# Properties predicted by machine learning

[ML-DFT (r2SCAN)] orthorhombic MoPd5 in Cmmm: bulk modulus B = 205 GPa
[ML-r2SCAN+rVV10 with HSE06 band edges] RuO2(101) (P42/mnm) on ThO2(111) (Fm-3m) (remark: this method failed a lab check): electron injection barrier = 3.49 eV
[ML-hybrid DFT (HSE06)] amorphous Mg49Si44Ti7 oxide (remark: a learned potential made the glass): estimated bandgap with tail states = 4.70 eV
[ML-r2SCAN with HSE06 band edges] cubic Rb2Na7B3N6 in Pm-3n, v_Na defect (remark: further charges may be stable): charge-state transition level (0/-1) referenced to the VBM = 0.89 eV
[ML-DFT (r2SCAN)] orthorhombic AgZn2Sn2 in Immm: intraband plasma frequency = 8.04 eV
[ML-r2SCAN+rVV10] Sr4As2O(001) (I4/mmm) covered by MoP(10-10) (P-6m2) (remark: this method failed a lab check): interfacial work of separation = 1.06 J/m2
[ML-r2SCAN+rVV10] monoclinic Pa3Au4Zn2 (001) surface in C2/m: WF = 3.87 eV
[ML-r2SCAN+U] monoclinic Ba3ScU2O9 in Cm (remark: without LO-TO splitting): maximum zone-center phonon frequency (no LO-TO splitting) = 712 1/cm
[ML-DFT (r2SCAN)] monoclinic Ga4SiO8 in C2/m, v_Ga^× defect, Ga-rich growth conditions: E_f = 8.85 eV
[ML-hybrid DFT (HSE06)] orthorhombic Rb2Pd3Se4 in Fddd, S_Se defect (remark: further charges may be stable): charge-state transition level (+1/0) referenced to the VBM = 0.01 eV
[ML-r2SCAN+rVV10 with HSE06 band edges] ZrC(100) (Fm-3m) on B(01-12) (R-3m) (remark: this method failed a lab check): electron injection barrier = 1.44 eV
[ML-hybrid DFT (HSE06)] tetragonal Li3Tl2Br5 in I41md: estimated band-gap energy = 3.87 eV
[ML-HSE06+SOC] Al0.8125Ga0.1875Sb/Al0.3125Ga0.6875As0.75Sb0.25, coherently strained to (001)-oriented In0.5625Ga0.4375As (remark: this method failed a lab check): valence band step from the second layer to the first layer = 0.34 eV
[ML-DFT (r2SCAN)] Ti in Ta at 550 K: grain boundary segregation free energy = -0.41 eV
[ML-r2SCAN with HSE06 band edges] monoclinic Ag2CdS2 in P21/c, v_Cd defect (remark: further charges may be stable): charge-state transition level (0/-1) referenced to the VBM = 0.28 eV
[ML-r2SCAN+rVV10] K(110)/HfO2(110) (polar orthorhombic hafnia structure) (remark: this method failed a lab check): interfacial work of separation = 0.78 J/m2
[ML-DFT (r2SCAN)] trigonal CoTcPdPt5Au in P312: estimated band-gap energy = 0.00 eV
[ML-DFT (PBEsol)] tetragonal Li2Au2GeSb in P-4m2: bulk modulus B = 70 GPa
[ML-r2SCAN+rVV10 with HSE06 band edges] AuI(001) (P42/ncm) grown on BaSnO3(100) (Pm-3m): valence band step from the substrate to the film = 1.17 eV
[ML-DFT (r2SCAN)] tetragonal Al2SiTe (110) surface in I-42d: IP = 5.12 eV
[ML-DFT (r2SCAN)] Hf3Mg on amorphous Al2O3 (remark: a learned potential made the glass): W_sep (unrelaxed) = 2.55 J/m2
[ML-r2SCAN+rVV10] Rb2AgY3Se6 in P-31m, neutral Ag vacancy, Ag-rich: E_f = 0.73 eV
[ML-DFT (r2SCAN)] Li2AlZnH7 in C2, (100) surface: IP = 5.77 eV
[ML-DFT (r2SCAN)] CaSnGa4 in P-6m2: bulk modulus B = 53 GPa
[ML-DFT (r2SCAN)] Nd2Pt2SiC in Immm (remark: 4f levels left out): estimated band-gap energy = 0.00 eV
[ML-DFT (r2SCAN)] orthorhombic SrMnO2Se in Cmcm: estimated band-gap energy = 0.41 eV
[ML-HSE06+SOC] In0.3125Al0.5625Ga0.125P/GaAs0.9375P0.0625, coherently strained to (001)-oriented GaAs (remark: this method failed a lab check): valence band step from the second layer to the first layer = -0.72 eV
[ML-hybrid DFT (HSE06)] orthorhombic MnFeHfN3 in Cmc21: estimated band-gap energy = 1.40 eV
[ML-r2SCAN+rVV10] a-In0.74Si0.13Zn0.13Ox (remark: a learned potential made the glass): Young's modulus = 101 GPa
[ML-r2SCAN, quasi-harmonic to first order] cubic Nb3Rh in Pm-3n: direction-averaged linear expansion coefficient α_L(300 K) computed with the r2SCAN functional = 5.9 10⁻⁶/K
[ML-r2SCAN+rVV10 with HSE06 band edges] ML PdS2/ZrSiSe (remark: this method failed a lab check): electron injection barrier = 0.92 eV
[ML-hybrid DFT (HSE06)] monoclinic Cu2HfTe2Se in C2/m, Al_Hf defect (remark: further charges may be stable): charge-state transition level (0/-1) referenced to the VBM = 0.02 eV